# Approximate values from a learned model for real and hypothetical materials (not first-principles results)

A Cl-for-S substitution in CuKS (#62) (in the growth limit that most favours this defect) was studied in ML-r²SCAN+rVV10 with HSE06 band edges (remark: further charges may be stable), where its formation energy (E<sub>F</sub> = E<sub>g</sub>/2) equals 2.5 eV. Within ML-r²SCAN with HSE06 band edges, interstitial Ca in BaSi2 (Pnma) (in the growth that favours it most) (remark: further charges may be stable) is found to have a formation energy (E<sub>F</sub> = E<sub>g</sub>/2) of 1.9 eV.